hexagonal Nd3Ni13B2 (P6/mmm) by ML-r2SCAN meta-GGA → lowest plasma frequency 2.36 eV